Approximate values from a learned model (not calculations):

LaY2Nb6Co6 (Pmmm) | ML-r2SCAN meta-GGA | volume-specific absorption cross-section σ<sub>abs</sub>/V of a small sphere in H₂O (400–700 nm): 10.5 μm²/μm³
Ba<sub>4</sub>Mg<sub>3</sub>AgPd (Pmm2) | ML-r2SCAN meta-GGA | universal anisotropy index A^U: 0.57
Ca<sub>2</sub>NbN<sub>3</sub> (Cmc2<sub>1</sub>) | ML-r2SCAN meta-GGA | highest e<sub>31</sub>,f under substrate clamping: 1.86 C m⁻²
SrHf<sub>2</sub>MgAgRh (I4mm) | ML-r2SCAN meta-GGA | single-crystal elastic constant C11: 116 GPa
MnSbSe2Cl (C2/m) | ML-r²SCAN+rVV10 | electron density-of-states effective mass: 0.86 m_e
VPd9Ga2 (P4/mmm) | ML-r2SCAN meta-GGA | single-crystal elastic constant C13: 157 GPa
Gd<sub>3</sub>Zn<sub>4</sub>InSi<sub>4</sub>O<sub>20</sub> (C2/m) | ML-r²SCAN+U | min(E<sub>non</sub>-FM) − E<sub>FM</sub>: -1 meV per magnetic atom
OF<sub>2</sub> (Imm2) | ML-r²SCAN+rVV10 | estimated direct gap E<sub>g</sub>^dir: 3.45 eV